At the ML-r²SCAN+rVV10 with HSE06 band edges level, an Ag₂BaSnSe₄(100)/tetragonal HfO₂(100) heterostructure, coincidence cell 2 shows a valence-band offset (Ag<sub>2</sub>BaSnSe<sub>4</sub> minus HfO<sub>2</sub>) of 3.49 eV.
At the ML-r²SCAN+rVV10 with HSE06 band edges level, the BaCeO<sub>3</sub>(101)/cubic SrZrO<sub>3</sub>(110) heterojunction shows a valence-band offset (BaCeO<sub>3</sub> minus SrZrO<sub>3</sub>) of 0.21 eV.
At the ML-r²SCAN+rVV10 with HSE06 band edges level, the CaHBr(001)/Li<sub>2</sub>CN<sub>2</sub>(101) heterojunction shows a valence-band offset (CaHBr minus Li<sub>2</sub>CN<sub>2</sub>) of -2.16 eV.
At the ML-r²SCAN+rVV10 with HSE06 band edges level, the RbH(110)/Sr<sub>4</sub>As<sub>2</sub>O(001) heterojunction shows a valence-band offset (RbH minus Sr<sub>4</sub>As<sub>2</sub>O) of -2.08 eV.
At the ML-r²SCAN+rVV10 with HSE06 band edges level, the SiGe(110)/BaSnO<sub>3</sub>(110) heterojunction shows a valence-band offset (SiGe minus BaSnO<sub>3</sub>) of 3.13 eV.
At the ML-r²SCAN+rVV10 with HSE06 band edges level, P-1 HfZrO4(001) [baddeleyite (001)] on F-43m InSb(100) shows a valence-band offset (HfZrO<sub>4</sub> minus InSb) of -4.10 eV.
According to ML-r²SCAN+rVV10 with HSE06 band edges, the CsF(100)/RbSmSe<sub>2</sub>(0001) heterojunction (remark: 4f levels left out) has a valence-band offset (CsF minus RbSmSe<sub>2</sub>) of -3.78 eV.
According to ML-r²SCAN+rVV10 with HSE06 band edges, the ZnF<sub>2</sub>(100)/NdRhO<sub>3</sub>(100) heterojunction (remark: 4f levels left out) has a valence-band offset (ZnF<sub>2</sub> minus NdRhO<sub>3</sub>) of -3.15 eV.